# Estimates from a network trained on simulations (not simulated directly)

[ML-DFT-r2SCAN] (100) orthorhombic BaScRhO4 surface [Pca21, orthorhombic]: ionization potential = 2.4 eV
[ML-r²SCAN+rVV10 with HSE06 band edges] monolayer GaSe on Ir(100) (remark: this method failed a lab check): electron barrier = 1.1 eV
[ML-r²SCAN+rVV10] Pbca PdSe2(001) on Pnma PtSi(101) (remark: this method failed a lab check): work of separation = 1.2 J/m²
[ML-r²SCAN+rVV10] orthorhombic K2NaTlAs2 [Ibam, orthorhombic] (remark: without LO-TO splitting): highest zone-center phonon frequency = 200 cm⁻¹
[ML-r²SCAN+rVV10] CaO(110) (rock salt type) with a Co(0001) overlayer (remark: this method failed a lab check): work of separation = 1.7 J/m²
[ML-r²SCAN+rVV10] LiCl(001) (rock salt type) with an In(101) overlayer (remark: this method failed a lab check): work of separation = 0.2 J/m²
[ML-DFT-HSE06] monoclinic Cs2Li2CuAu3S8 [P21/c, monoclinic], Li-site vacancy (remark: further charges may be stable): transition level above valence band (+1/0) = 0.2 eV
[ML-r²SCAN+rVV10] amorphous Sb9S45Te46 (remark: a learned potential made the glass): Young's modulus = 18 GPa